Estimates for ideal, clean interfaces

- trigonal Sm₂O₂Se(011̄1)/cubic AlAs(110): estimated r²SCAN+rVV10 interfacial work of separation 0.87 J/m²
- cubic GaSb(100)/zinc-blende ZnTe(100): estimated r²SCAN+rVV10 interfacial work of separation 1.55 J/m²
- B2 YAg(100)/C15 NdPt₂(110): estimated r²SCAN+rVV10 interfacial work of separation 3.56 J/m²
- Fm-3m Th(111) on Fm-3m Li3Sb(111): estimated r²SCAN+rVV10 (remark: this method failed a lab check: work of separation) interfacial work of separation 0.96 J/m²
- orthorhombic ZrGe₂(010)/orthorhombic KAuO₂(010): estimated r²SCAN+rVV10 (remark: this method failed a lab check: work of separation) interfacial work of separation 0.33 J/m²
- bcc Ta(110)/rhombohedral Bi₄Se₃(0001): estimated r²SCAN+rVV10 interfacial work of separation 3.08 J/m²
- cubic ScSe(100)/tetragonal ZnGa₂Se₄(100): estimated r²SCAN+rVV10 (remark: this method failed a lab check: work of separation) interfacial work of separation 0.76 J/m²
- monoclinic HfO₂(101̄)/tetragonal RuIn₃(101): estimated r²SCAN+rVV10 interfacial work of separation 1.3 J/m²
- orthorhombic V₆Si₅(010)/cubic ScS(100): estimated r²SCAN+rVV10 interfacial work of separation 2 J/m²
- rhombohedral PdCoO₂(0001)/C40 NbGe₂(101̄0): estimated r²SCAN+rVV10 interfacial work of separation 4.27 J/m²
- hexagonal Ti₂GaC(101̄0)/cubic YSb(100): estimated r²SCAN+rVV10 interfacial work of separation 1.21 J/m²
- cubic Ge(100)/tetragonal SrHCl(001): estimated r²SCAN+rVV10 interfacial work of separation 0.37 J/m²
- cubic Rb₂PtCl₆(111)/trigonal Pd₃P₂S₈(0001): estimated r²SCAN+rVV10 interfacial work of separation 0.12 J/m²
- Pnnm PtGe2(110) on Pnma TiSi(110): estimated r²SCAN+rVV10 interfacial work of separation 2.11 J/m²
- P4/mmm MnGa(001) on R-3m Sr2NI(10-11): estimated r²SCAN+rVV10 (remark: this method failed a lab check: work of separation) interfacial work of separation 0.77 J/m²
- cubic Ge(110)/perovskite KMgH₃(110): estimated r²SCAN+rVV10 interfacial work of separation 1.35 J/m²
- tetragonal CoPt(101)/tetragonal TaP(103): estimated r²SCAN+rVV10 interfacial work of separation 3.13 J/m²
- oP₁₀-CrB₄(100)/monoclinic CuAl(001): estimated r²SCAN+rVV10 interfacial work of separation 3.94 J/m²
- Pnma TcP3(100) on Immm LiC(101): estimated r²SCAN+rVV10 interfacial work of separation 0.32 J/m²
- Pm-3m HoHg(110) on P6/mmm YB2(10-11): estimated r²SCAN+rVV10 interfacial work of separation 2.24 J/m²
- bcc Ra(100)/monoclinic AlNbO₄(001): estimated r²SCAN+rVV10 (remark: this method failed a lab check: work of separation) interfacial work of separation 0.64 J/m²
- hexagonal WS₂(0001)/palmierite-type Ba₃P₂O₈(011̄5): estimated r²SCAN+rVV10 interfacial work of separation 0.35 J/m²
- tetragonal AgInS₂(110)/cubic MgAl₂O₄(110): estimated r²SCAN+rVV10 interfacial work of separation 1.01 J/m²
- trigonal CaCd₂Sb₂(0001)/δ-UO₃(110): estimated r²SCAN+rVV10 interfacial work of separation 0.56 J/m²